These calculated values have been blurred a little, so none is exact

formula, symmetry, system, theory, remark, result
hexagonal La2O3, P-3m1, F on O's site next to N on O's site, approximate HSE06, the host may rearrange around F_O–N_O(+6); F_O–N_O(+6) may not be converged; the host may rearrange around N_O(+5); N_O(+5) may not be converged, "binding energy E_b (F_O^• + N_O^••••• ⇌ (F_O-N_O)^••••••, energy released on pairing) -0.72 eV"
m-HfO2, -, vacancy on the O sublattice adjacent to a Ba dopant on a Hf site, approximate HSE06, -, E(-1/0) - E_VBM 4.9 eV
low quartz (SiO2), -, C dopant on an O site adjacent to a B dopant on a Si site, approximate HSE06, B_Si–C_O(-3) has rearranged away from the named sites; B_Si–C_O(-3) may not be converged, "binding energy E_b (B_Si′ + C_O′′ ⇌ (B_Si-C_O)′′′, energy released on pairing) -1.1 eV"
wurtzite ZnO, -, Cl dopant on an O site adjacent to an Ag dopant on a Zn site, approximate HSE06, -, "binding energy E_b (neutral defects, energy released on pairing) 2.72 eV"
wurtzite GaN, P63mc, interstitial Li adjacent to a Ca dopant on a Ga site, approximate HSE06, -, "binding energy E_b (E_F = E_v + E_g/2, energy released on pairing) 0.65 eV"
sapphire (Al2O3), -, Zn dopant on an Al site adjacent to a Ga dopant on an Al site, approximate HSE06, -, "binding energy E_b (Ga_Al^× + Zn_Al^× ⇌ (Ga_Al-Zn_Al)^×, energy released on pairing) -0.15 eV"
2H-WS2, P63/mmc, vacancy on the S sublattice adjacent to a Cl dopant on a S site, approximate HSE06, -, E(0/+1) - E_VBM 0.75 eV
diamond-cubic C, -, "vacancy-mediated As diffusion on the C sublattice, -1 charge state", approximate r2SCAN, "r2SCAN's barrier changed by -0.77 eV from the smaller supercell to the larger, so it may not be converged in the cell's size", E_mig for 3D diffusion 8.3 eV